Within ML-r²SCAN, Ag2ZrTe3 (C2/m) is found to have a hole mass of 0.41 m_0.

LaTaON2 (P2_1/c) was studied in ML-r²SCAN, where its hole mass equals 1.21 m_0.

Rb8Pd3PtI16Br2Cl6 (P3c1) was studied in ML-r2SCAN+rVV10, where its hole mass equals 1.28 m_0.

ordered CdTe0.5S0.5 (Cm) was studied in ML-r2SCAN+rVV10, where its hole mass equals 0.55 m_0.

BaCr2(SeO3)4 (P2/m) was studied in ML-r2SCAN+U, where its hole mass equals 8.4 m_0.

Within ML-r2SCAN+U, SiCu2O(BO3)2 (R32) is found to have a hole mass of 10.9 m_0.

Within ML-HSE06 with spin-orbit coupling where it matters, averaged at 300 K, over all directions, AgGa3P2S2 (Pmc2_1) (carriers: holes) is found to have an average hole effective mass (HSE06) of 0.79 m_0.

C14H20N6O8S2Zn (P-1) was studied in ML-r2SCAN+rVV10, where its hole mass equals 8.6 m_0.

Within ML-r2SCAN+rVV10, B4O5S (P1) is found to have a hole mass of 2.47 m_0.

Al2GaCuHgTe8 (Cc) was studied in ML-r2SCAN+rVV10, where its hole mass equals 0.93 m_0.

Within ML-r2SCAN+rVV10, Sn11H6O4 (P-1) is found to have a hole mass of 0.56 m_0.

Within ML-r2SCAN+rVV10, Dy2ZnSe4 (Fd-3m) is found to have a hole mass of 0.77 m_0.

Within ML-r²SCAN, Ba3SnO4 (Pmn2_1) is found to have a hole mass of 1.15 m_0.

K3GdMgTi2Ga2O11 (P63/mcm) was studied in ML-r²SCAN, where its hole mass equals 2.91 m_0.

MnP3O9 (P-1) was studied in ML-r2SCAN+U, where its hole mass equals 12.3 m_0.

BeHg2S3 (Imm2) was studied in ML-r2SCAN+rVV10, where its hole mass equals 0.65 m_0.

Y12Sn5S28 (P1) was studied in ML-r2SCAN+rVV10, where its hole mass equals 4.4 m_0.

HgMg2Te3 (Cc) was studied in ML-r2SCAN+rVV10, where its hole mass equals 0.84 m_0.

Within ML-r²SCAN, Ba8Zr7TiO24 (P4mm) is found to have a hole mass of 2.15 m_0.

Mn12Se8S3F (P-1) was studied in ML-r2SCAN+rVV10, where its hole mass equals 1.04 m_0.

RbMgH3 (P2_1/c) was studied in ML-r²SCAN, where its hole mass equals 1.72 m_0.

Within ML-r²SCAN, RaYb6Si7O24 (P21/m) is found to have a hole mass of 20.9 m_0.

ordered LaBr0.5Cl2.5 (Pm) was studied in ML-r2SCAN+rVV10, where its hole mass equals 2.38 m_0.

Within ML-r²SCAN, RbLi7Ta2P2O14 (P3) is found to have a hole mass of 14.4 m_0.

LiReO4 (Amm2) was studied in ML-r²SCAN, where its hole mass equals 5.6 m_0.

Tl2Cd(SeS3)2 (R-3m) was studied in ML-r²SCAN, where its hole mass equals 1.05 m_0.

ordered Ba0.8Sr0.2O (I4/m) was studied in ML-r2SCAN, averaged at 300 K, over all directions, where its average hole effective mass equals 1.16 m_0.

Within ML-r²SCAN, CuAuF6 (R-3) is found to have a hole mass of 0.73 m_0.

Within ML-r2SCAN+U, Cu2ZnTi2Ta2O12 (C2/m) is found to have a hole mass of 4.6 m_0.

Cs3Sr2PaO6 (C2/m) was studied in ML-r²SCAN, where its hole mass equals 3.16 m_0.

Within ML-r2SCAN+U, Tl2NaCrF6 (Fm-3m) is found to have a hole mass of 9.0 m_0.

Within ML-r²SCAN, LiZnI3 (Cmcm) is found to have a hole mass of 1.29 m_0.